# Values estimated by a neural network for materials that may not exist

With ML-r2SCAN, we obtain for crystalline Zr3AlN4/a-ZrO2, with 7 O/nm² at the interface (remark: a learned potential made the glass) a work of adhesion W_ad for rigid separation of 5.08 J/m2. Calculations on tetragonal Si3Sb4Se3O9 (No. 128) with ML-r2SCAN yield an electron band mass of 0.58 m₀. Calculations on the Ba0.5Sr0.5Zr0.5Hf0.5O3/KNbO3 heterojunction (substrate: KTa0.75Sb0.25O3(001)) with an ML model of a dielectric-dependent hybrid + spin-orbit coupling (remark: this method failed a lab check) yield a valence band offset E_v(first layer) − E_v(second layer) of -0.36 eV. Calculations on Ag3Sr(SbO4)2 (P1) with ML-r2SCAN yield a valence-band hole effective mass of 5.1 m₀. Calculations on the triclinic La8Sc7AuO24 (02-3) surface (No. 2) with ML-r2SCAN yield a surface formation energy of 1.15 J/m2. With ML-r2SCAN+rVV10 with HSE06 band edges, we obtain for Sb-site C (CSb) in tetragonal ordered In0.75Al0.25Sb (No. 121) (remark: further charges may be stable) an acceptor ionization energy (0/-) of 0.00 eV. With ML-r2SCAN+rVV10 with HSE06 band edges, we obtain for monolayer BiOI contacted by Ga (010) (remark: this method failed a lab check) a Φ_Bn of -0.36 eV. With ML-r2SCAN, we obtain for trigonal W6AlP2 (No. 162) a predicted band-gap energy of 0.00 eV. Calculations on monolayer BiOI on HfTe2 with ML-r2SCAN+rVV10 yield a work of adhesion W_adh for rigid separation of 0.21 J/m2. Calculations on the tetragonal Be2SiON2 (118) surface (No. 119) (from the bulk band edges) with ML-HSE06 yield an ionization energy of 7.38 eV. Calculations on a film of P6_3/mmc CuAlO2 (10-10) on R3m MoS2 (0001) with ML-r2SCAN+rVV10 (remark: this method failed a lab check) yield an ideal work of separation of 0.39 J/m2. Calculations on the orthorhombic Gd2Fe2Sn (001) surface (No. 71) with ML-RPBE yield a RPBE ΔE_ads(*N) of -1.35 eV.